Read every value below as a machine-learned estimate of what the stated method would give, not as a calculation or measurement. Some random noise has been added.

The ML-estimated r2SCAN data give the solute segregation energy (energy with the dopant at its preferred interface site less that with it in the semiconductor) for Te at a site normally held by Si at the interface of SiGe(001) with an overlayer of Ti (remark: an idealized interface) as -2.34 eV.
Result for a cluster of one As and three N substituted next to a vacancy in silicon, ML-estimated HSE06 level, total binding energy (fully separated minus clustered, neutral charge states throughout): 9.8 eV.
At the ML-estimated r2SCAN level, the interface segregation energy (referenced to the dopant inside the semiconductor, negative if the best interface site attracts it) for C on a host lattice site at the junction of amorphous Tm0.9Zn0.1O1.45 and Ge(001) (remark: an idealized interface; a learned potential made the glass) is about -0.5 eV.
The table lists the ML-estimated r2SCAN segregation energy (energy change on moving the dopant from inside the semiconductor to its most stable interface site) for interstitial W at the V3Ge (relaxed from COD 1538974)/Si(110) interface (remark: an idealized interface) as -3.4 eV.
Q: What is the ML-estimated HSE06 binding energy (neutral pair relative to its separate neutral parts, positive if bound) for a pair of adjacent defects in hafnon, HfSiO4 comprising a single Se atom replacing O and one Mg atom in place of a host Hf atom? A: about 2.2 eV.
